Machine-learning estimates, not calculations

crystal & space group & case & method & remark & result \\
\hline
HfO2 & Pca21 & Nb on Hf's site next to Y on Hf's site & ML-HSE06 & - & E_bind (Nb_Hf• + Y_Hf× -> (Nb_Hf–Y_Hf)•, positive = bound) 0.14 eV \\
w-aluminum nitride & - & Zn on the Al site complexed with Nb on the Al site (Zn_Al–Nb_Al) & surrogate HSE06 & shallow levels aren't counted & E(0/-) - E_VBM 4.42 eV \\
wurtzite gallium(III) nitride & No. 186 & Te on the N site complexed with Ca on the Ga site (Te_N–Ca_Ga) & surrogate HSE06 & - & E_bind (neutral defects, positive = bound) 3.29 eV \\
bixbyite scandia & - & Mo interstitial migration, q = +1 & ML-estimated r²SCAN & - & migration barrier 2 eV \\
ZrO2 & P21/c & Co migration by the interstitial mechanism, monoclinic, charge +3 & estimated r²SCAN & - & migration barrier 3.45 eV \\
β-silicon nitride & - & Li in an interstitial position complexed with Zn on the Si site (Liᵢ–Zn_Si) & ML-predicted HSE06 & - & E_bind (neutral defects, positive = bound) 5.55 eV \\
rock-salt magnesia & - & diffusion of Mg-site Nb via Mg vacancies, q = -2 & ML-HSE06 & - & migration barrier 2.87 eV \\
θ-aluminum oxide & - & C interstitial migration, q = +4 & surrogate HSE06 & - & migration barrier 1.74 eV \\